Machine-learning estimates, not calculations

compound; theory; work of separation [J/m²]
cubic YIr2(111)/cubic MgAu(111) interface; ML-estimated r2SCAN+rVV10; 3.1